Estimated by a model fitted to DFT

Ta₂GaC (0001) [P6₃/mmc] deposited on SrS (100) [Fm3̄m] | estimated r2SCAN+rVV10 (remark: this method failed a lab check: work of separation) | separation work: 1.2 J m-2